Estimated by a model fitted to DFT

At the estimated HSE level, the (Ta(B) + Y(B)) complex in h-BN in P63/mmc (remark: shallow levels aren't counted) shows an ε(0/+) − E_v of 3.24 eV. According to surrogate HSE, Sn on Ga's site next to interstitial Be in wurtzite GaN in P63mc (remark: shallow levels aren't counted) has an ε(+/3+) − E_v of 2.64 eV. According to ML-predicted HSE, P on Zr's site next to Sr on Zr's site in HfZrO4 in Pc (an ordered alloy) (remark: shallow levels aren't counted) has an ε(3-/-) − E_v of 4.7 eV. According to ML-HSE, the (As(Si) + Fe(i)) complex in c-Si (remark: shallow levels aren't counted) has an ε(0/+) − E_v of 1.05 eV. At the ML-HSE level, the (Ba(Hf) + Cr(i)) complex in monoclinic HfO2 (remark: shallow levels aren't counted) shows an ε(0/+) − E_v of 2.71 eV. At the ML-estimated HSE level, Al on Ga's site next to interstitial H in zinc-blende GaAs in F-43m (remark: shallow levels aren't counted) shows an ε(-/+) − E_v of 0.83 eV. According to ML-HSE, the (Y(Hf) + F(i)) complex in hafnon (HfSiO4) (remark: shallow levels aren't counted) has an ε(2-/-) − E_v of 2.05 eV. At the ML-predicted HSE level, the (O(P) + Ti(In)) complex in zinc blende InP (remark: shallow levels aren't counted) shows an ε(+/2+) − E_v of 0.56 eV. At the ML-estimated HSE level, the (K(Ga) + S(O)) complex in β-Ga2O3 (remark: shallow levels aren't counted) shows an ε(2+/3+) − E_v of 1.21 eV. According to ML-estimated HSE, the (Ge(Si) + Fe(i)) complex in α-quartz SiO2 in P3221 (remark: shallow levels aren't counted) has an ε(0/+) − E_v of 4.03 eV. At the ML-HSE level, F on O's site next to W on Zr's site in monoclinic ZrO2 in P21/c (remark: shallow levels aren't counted) shows an ε(2+/3+) − E_v of 2.74 eV. According to surrogate HSE, the (Ag(C) + N(C)) complex in diamond (C) (remark: shallow levels aren't counted) has an ε(0/+) − E_v of 0.78 eV. At the estimated HSE level, Li on Al's site next to Mn on Al's site in α-Al2O3 in R-3c (remark: shallow levels aren't counted) shows an ε(+/2+) − E_v of 0.28 eV. According to ML-estimated HSE, the (Be(Al) + Fe(Al)) complex in rhombohedral LaAlO3 (remark: shallow levels aren't counted) has an ε(+/2+) − E_v of 0.46 eV. At the ML-HSE level, the (Mg(C) + N(C)) complex in 4H-SiC (remark: shallow levels aren't counted) shows an ε(-/0) − E_v of 1.55 eV. According to ML-estimated HSE, the (La(Mg) + N(O)) complex in periclase (MgO) (remark: shallow levels aren't counted) has an ε(+/2+) − E_v of 0.62 eV. At the estimated HSE level, Ga on N's site next to interstitial H in Si2N2O in Cmc21 (remark: shallow levels aren't counted) shows an ε(-/0) − E_v of 3.97 eV. At the estimated HSE level, the (Cd(Ge) + Hf(Ge)) complex in hexagonal GeO2 (remark: shallow levels aren't counted) shows an ε(0/+) − E_v of 0.66 eV. According to ML-estimated HSE, Al on Si's site next to Nb on Si's site in beta-Si3N4 in P63/m (remark: shallow levels aren't counted) has an ε(-/0) − E_v of 3.79 eV. At the estimated HSE level, Mg on La's site next to a vacancy of O in hexagonal La2O3 in P-3m1 (remark: shallow levels aren't counted) shows an ε(3-/-) − E_v of 5.15 eV. According to ML-predicted HSE, As on N's site next to a vacancy of Al in wurtzite AlN in P63mc (remark: shallow levels aren't counted) has an ε(+/2+) − E_v of 1.46 eV. At the ML-HSE level, the (F(O) + In(Y)) complex in bixbyite Y2O3 (remark: shallow levels aren't counted) shows an ε(-/+) − E_v of 4.7 eV.